Surrogate-model predictions for known or invented materials (not calculations).

crystal, symmetry, functional, result
LaAlN2, P2_12_12_1, ML-r2SCAN meta-GGA, r2SCAN high-frequency relative permittivity 6.5
Tl2Zn14Si7O29, P-1, "ML-HSE06, on the structure from r2SCAN+U", electronic contribution to the dielectric constant 3.0
GaLa3N4, Pm, ML-r2SCAN meta-GGA, r2SCAN high-frequency relative permittivity 7.9
BaSr3H8O8, C2/m, ML-r2SCAN meta-GGA, r2SCAN high-frequency relative permittivity 2.8
Rb4MgSiH2Se4, P2_1, ML-r2SCAN meta-GGA, r2SCAN high-frequency relative permittivity 3.4
Ga2Al2SiSb2Te, C2, ML-r2SCAN meta-GGA, r2SCAN high-frequency relative permittivity 11
MgSc2SiN4, I-42m, ML-HSE06 hybrid DFT, electronic contribution to the dielectric constant 5.1
MgAl3As3S, Pmn2_1, ML-HSEsol, electronic contribution to the dielectric constant 6.8
FrRbFe2Se4, P312, ML-r2SCAN+rVV10 and HSE06, electronic contribution to the dielectric constant 5.2
BaNp4Bi3S2O20, C2/c, ML-r2SCAN meta-GGA, electronic contribution to the dielectric constant 5.0
Ti(CN2)2, Pn-3m, ML-r2SCAN meta-GGA, electronic contribution to the dielectric constant 4.9
WSn6O8, F-43m, ML-r2SCAN meta-GGA, r2SCAN high-frequency relative permittivity 6.1
LuHfTaN4, Cm, ML-r2SCAN meta-GGA, electronic contribution to the dielectric constant 9
Cs6Zn5CO10, P-1, ML-r2SCAN meta-GGA, electronic contribution to the dielectric constant 3.2
Sc2SbS5, C2, ML-r2SCAN and r2SCAN+rVV10, electronic contribution to the dielectric constant 8
MgIn2O4, R-3c, ML-r2SCAN meta-GGA, electronic contribution to the dielectric constant 3.9